- β-(Al0.75In0.25)2O3/β-Al0.5In0.25Ga1.25O3 interface, pseudomorphic on β-AlIn0.25Ga0.75O3(001): an ML model of a dielectric-dependent hybrid + spin-orbit coupling (remark: this method failed a lab check) electron barrier from the first layer into the second -0.59 eV